Estimated by a model fitted to DFT

4H-silicon carbide, defect pair of As substituting for Si and Sc substituting for C by ML-predicted hybrid DFT (HSE06) (remark: shallow levels aren't counted) -> transition level above valence band (+3/+2) 0 eV
alpha-tin monoxide (P4/nmm), defect pair of B substituting for Sn and Ta substituting for Sn by ML-predicted hybrid DFT (HSE06) -> binding energy (positive if they attract) (B_Sn(+1) + Ta_Sn(+1) → B_Sn–Ta_Sn(+2)) 0.01 eV
fluorite-type cobalt disilicide (Fm-3m), Y–vacancy pair moving on the Si sublattice by surrogate DFT (r2SCAN) -> migration barrier 2.46 eV
alpha-quartz SiO2 (P3221), As on O's site next to Sr on Si's site by estimated hybrid DFT (HSE06) (remark: shallow levels aren't counted) -> transition level above valence band (+3/+2) 1.46 eV
wurtzite zinc oxide, defect pair of La substituting for Zn and a Zn monovacancy by estimated hybrid DFT (HSE06) -> binding energy (positive if they attract) (Fermi level at the conduction band's bottom) 1.47 eV
beta-silicon nitride (P6₃/m), defect pair of Hf substituting for Si and a Si monovacancy by ML-predicted hybrid DFT (HSE06) (remark: shallow levels aren't counted) -> transition level above valence band (-3/-4) 3.27 eV
wurtzite gallium nitride (P6₃mc), defect pair of Al substituting for Ga and an interstitial Ni atom by surrogate hybrid DFT (HSE06) -> binding energy (positive if they attract) (Fermi level at the valence band's top) -0.02 eV
α-alumina (R-3c), defect pair of Fe substituting for Al and Ti substituting for Al by ML-hybrid DFT (HSE06) -> binding energy (positive if they attract) (Fe_Al(0) + Ti_Al(0) → Fe_Al–Ti_Al(0)) 0.62 eV
2H-tungsten disulfide, defect pair of Be substituting for W and Nb substituting for W by estimated hybrid DFT (HSE06) -> binding energy (positive if they attract) (Fermi level at mid-gap) -0.48 eV
silicon-I, defect pair of substitutional Ag and substitutional Sn by ML-predicted hybrid DFT (HSE06) -> binding energy (positive if they attract) (Ag_Si(0) + Sn_Si(0) → Ag_Si–Sn_Si(0)) 0.29 eV
beta-gallium oxide, defect pair of Re substituting for Ga and a Ga self-interstitial by ML-predicted hybrid DFT (HSE06) -> binding energy (positive if they attract) (Re_Ga(+1) + Ga_i(+3) → Re_Ga–Ga_i(+4)) -0.84 eV
IGZO (P2/m), defect pair of Fe substituting for Ga and Si substituting for O, an ordered alloy by estimated hybrid DFT (HSE06) (remark: shallow levels aren't counted) -> transition level above valence band (+1/0) 2.32 eV